{"compound": "LiAsF6", "space_group": "R-3m", "system": "V_F, in the growth regime where the defect forms most readily", "method": "ML-r2SCAN with HSE06 band edges", "remark": "further charges may be stable", "formation energy (charge -1, Fermi level at VBM) [eV]": 7.14}
{"compound": "Tb2O2Te", "space_group": "P63/mmc", "method": "ML-r2SCAN", "ab-plane hole mass [m_0]": 0.39}
{"compound": "InCuI2Cl2", "space_group": "P1", "method": "ML-r2SCAN+rVV10 shifted to the HSE06 gap", "direct absorption edge (α = 1 μm⁻¹) [eV]": 2.71}
{"compound": "Bi2Se2S", "space_group": "R-3m", "method": "ML-r2SCAN+rVV10", "vibrational Helmholtz energy A_vib at 298 K [meV atom⁻¹]": -55}
{"compound": "Rh2MoAs", "space_group": "Ama2", "method": "ML-r2SCAN", "ΔEf with SOC [eV/atom]": -0.24}
{"compound": "NiAlGe2", "space_group": "P-3m1", "method": "ML-r2SCAN", "energy gain of the FM state over the most stable alternative spin configuration [meV per magnetic atom]": -1}
{"compound": "Sn3RuSr4O12", "space_group": "I4/mmm", "method": "ML-r2SCAN+U shifted to the HSE06 gap", "direct absorption edge (α = 1 μm⁻¹) [eV]": 2.50}
{"compound": "ordered W0.5Mo0.5S2", "space_group": "Amm2", "system": "H_i", "method": "ML-HSE06", "remark": "further charges may be stable", "(1+/0) thermodynamic transition level below the conduction band edge [eV]": 0.55}